Rough figures, taken from calculations and perturbed at random.

If approximate r2SCAN is used for La in Mo at 900 K, the resulting Gibbs free energy of grain boundary segregation is -2.11 eV.
What does approximate r2SCAN give for the Gibbs free energy of grain boundary segregation of Sb-doped Ru at 500 K? -1.0 eV.
Within the approximate r2SCAN approximation, the Gibbs free energy of grain boundary segregation for Cd in Ag at 550 K takes the value -0.04 eV.
Result for O-doped W at 700 K, approximate r2SCAN level, Gibbs free energy of grain boundary segregation: about -3.25 eV.
Estimated Gibbs free energy of grain boundary segregation for Na-doped Pt at 550 K (approximate r2SCAN): about -0.3 eV.
The approximate r2SCAN result for the Gibbs free energy of grain boundary segregation of C-doped Ag at 750 K is about -0.2 eV.
The table lists the approximate r2SCAN Gibbs free energy of grain boundary segregation for H-doped Al at 800 K as 0.0 eV.
As for Sc-doped Ni at 850 K, the Gibbs free energy of grain boundary segregation with approximate r2SCAN comes out at -1.05 eV.
Estimated Gibbs free energy of grain boundary segregation for Ag-doped Ni at 700 K (approximate r2SCAN): -0.6 eV.
The approximate r2SCAN value of the Gibbs free energy of grain boundary segregation for S in Ag at 500 K is -0.45 eV.
